Machine-learning estimates, not calculations

{"compound": "Sr(001) on Y2SiO5(001) (X2 oxyorthosilicate structure)", "method": "estimated r²SCAN+rVV10", "remark": "this method failed a lab check: a work of adhesion's change between two substrates", "work of separation [J/m²]": 1.02}
{"compound": "film of LaS(100) on Co2MnSi(111)", "method": "estimated r²SCAN+rVV10", "work of separation [J/m²]": 2.26}
{"compound": "film of Ti3AlN(100) on MoP(10-10)", "method": "estimated r²SCAN+rVV10", "work of separation [J/m²]": 3.21}
{"compound": "4H-type SiC(10−10)–Ca(001) interface", "method": "estimated r²SCAN+rVV10", "remark": "this method failed its lab check", "work of separation [J/m²]": 2.67}
{"compound": "film of AlB2(0001) on CaH2(011)", "method": "estimated r²SCAN+rVV10", "remark": "this method failed a lab check: work of separation", "work of separation [J/m²]": 1.06}
{"compound": "film of AgAlO2(10-10) on RbO(001)", "method": "estimated r²SCAN+rVV10", "work of separation [J/m²]": 0.43}
{"compound": "Im-3m Cs(100) on Fm-3m Cu(100)", "method": "estimated r²SCAN+rVV10", "work of separation [J/m²]": 1.03}
{"compound": "film of ScGe(111) on Cu3Ge(001)", "method": "estimated r²SCAN+rVV10", "work of separation [J/m²]": 2.06}